Estimated by a model fitted to DFT

cubic gallium arsenide (110)/rhombohedral bismuth ferrite (11-20) by ML-r2SCAN+rVV10 → work of separation 1.43 J/m²
film of tungsten(110) on tellurium dioxide (101) by ML-r2SCAN+rVV10 (remark: this method failed a lab check: a work of adhesion's change between two substrates) → work of separation 2.91 J/m²